Surrogate-model predictions

Within surrogate HSE, the As–C complex (As_O–C_i) in theta-alumina (remark: shallow levels aren't counted) is found to have a transition level ε(1+/0) measured from the VBM of 3.41 eV.
Vacancy-assisted diffusion of substitutional I on Se sites in zinc selenide (F-43m) (zinc-blende, q = -1) was studied in ML-estimated r²SCAN, where its migration barrier equals 2.66 eV.